Predictions of a model fitted to DFT for possibly hypothetical materials (not calculations):

With ML-r2SCAN+rVV10 with HSE06 band edges, we obtain for rhombohedral NaLuS2 (10-14) contacted by cubic Al (100) (remark: this method failed a lab check) a φBn of 0.91 eV. With ML-r2SCAN+rVV10 with HSE06 band edges, we obtain for orthorhombic PdSe2 (001) contacted by hexagonal Nb4AlC3 (0001) (remark: this method failed a lab check) a φBn of 0.33 eV. Calculations on Pa-3 PdSb2(111) on I-42d MgSiAs2(101) with ML-r2SCAN+rVV10 with HSE06 band edges (remark: this method failed a lab check) yield a φBn of 0.97 eV. Calculations on rhombohedral CsGeI3 (11-20) contacted by hexagonal Ti5Si3 (0001) with ML-r2SCAN+rVV10 with HSE06 band edges (remark: this method failed a lab check) yield a φBn of 0.82 eV. Calculations on cubic MgSe (100) contacted by tetragonal WSi2 (001) with ML-r2SCAN+rVV10 with HSE06 band edges (remark: this method failed a lab check) yield a φBn of 0.77 eV. With ML-r2SCAN+rVV10 with HSE06 band edges, we obtain for Fm-3m ScSb(100) on Fm-3m NiO(100) (remark: this method failed a lab check) a φBn of 2.33 eV. With ML-r2SCAN+rVV10 with HSE06 band edges, we obtain for Pnnm PtGe2(110) on Pbca ZnSb(100) (remark: this method failed a lab check) a φBn of 0.64 eV. With ML-r2SCAN+rVV10 with HSE06 band edges, we obtain for Pnma Ni2Si(101) on Cc Cu2SiSe3(010) (remark: this method failed a lab check) a φBn of 0.70 eV. Calculations on orthorhombic Ag2GeO3 (011) contacted by monoclinic NbSe3 (001) with ML-r2SCAN+rVV10 with HSE06 band edges (remark: this method failed a lab check) yield a φBn of 0.21 eV. Calculations on cubic CsBr (110) contacted by tetragonal Mn3Ga (001) with ML-r2SCAN+rVV10 with HSE06 band edges (remark: this method failed a lab check) yield a φBn of 1.85 eV. Calculations on cubic SrTe (100) contacted by orthorhombic Ag3Sn (100) with ML-r2SCAN+rVV10 with HSE06 band edges (remark: this method failed a lab check) yield a φBn of 0.97 eV. Calculations on cubic Cs2PtCl6 (100) contacted by cubic Rh (110) with ML-r2SCAN+rVV10 with HSE06 band edges (remark: this method failed a lab check) yield a φBn of 0.83 eV. Calculations on tetragonal SrWO4 (001) contacted by cubic TiC (100) with ML-r2SCAN+rVV10 with HSE06 band edges (remark: this method failed a lab check) yield a φBn of 1.76 eV. Calculations on orthorhombic SrZnO2 (001) contacted by cubic LaTe (100) with ML-r2SCAN+rVV10 with HSE06 band edges (remark: this method failed a lab check) yield a φBn of 0.14 eV. With ML-r2SCAN+rVV10 with HSE06 band edges, we obtain for cubic CoCr2O4 (110) contacted by hexagonal Ru (0001), lattice match 2 (remark: this method failed a lab check) a φBn of 1.94 eV. Calculations on tetragonal Ba2PbO4 (112) contacted by orthorhombic ZrSi2 (010), lattice match 3 with ML-r2SCAN+rVV10 with HSE06 band edges (remark: this method failed a lab check) yield a φBn of -0.28 eV.